a LaAl$_{0.75}$Ga$_{0.25}$O$_{3}$/LaAlO$_{3}$ heterostructure, coherently strained to (001)-oriented PrScO$_{3}$ was studied in an ML model of a dielectric-dependent hybrid with spin–orbit coupling (remark: this method failed a lab check), where its conduction band lineup (LaAlO$_{3}$ measured from LaAl$_{0.75}$Ga$_{0.25}$O$_{3}$) equals -0.22 eV.
A neutral O vacancy in SrBiO (space group Pmm2) (O-rich) was studied in ML-r2SCAN+rVV10, where its formation energy equals 4.27 eV.